Estimated by a model fitted to DFT

Compound	Space group	Case	Method	Result
wurtzite GaN	-	Ga atom at an interstitial site paired with an extra, interstitial Li atom	ML-HSE06	complex binding energy for total charge 0 0.39 eV
B1 MgO	-	nearest-neighbor pair of a V_Mg vacancy and C substituting for Mg	ML-estimated HSE06	binding energy at E_F = mid-gap 2.72 eV
polar orthorhombic HfO2	-	iron interstitial beside arsenic on the oxygen site	estimated HSE06	binding energy (positive if they attract) (between neutral defects) 1.92 eV
wurtzite AlN	P63mc	Fe substituting for Al next to interstitial Be	ML-predicted HSE06	pair binding energy (Fe_Al(0) + Be_i(+2) → Fe_Al–Be_i(+2)) 0.2 eV
ceria (CeO2)	Fm-3m	Se on O's site next to interstitial H	ML-predicted HSE06	pair binding energy (Se_O(+4) + H_i(+1) → Se_O–H_i(+5)) -0.16 eV
silicon	-	silicon vacancy paired with a Fe_i interstitial	ML-estimated HSE06	association energy for v_Si(-1) + Fe_i(0) → v_Si–Fe_i(-1) 2.02 eV
bixbyite In2O3	Ia-3	single Cl atom replacing O in the first coordination shell of Zr at a site normally held by In	ML-HSE06	binding energy, neutral complex from neutral partners -0.59 eV
hexagonal La2O3	-	complex of iron at a lanthanum site and a Se_O substitution	surrogate HSE06	binding energy (attraction positive) for Fe_La(+2) + Se_O(+6) → Fe_La–Se_O(+8) 0.51 eV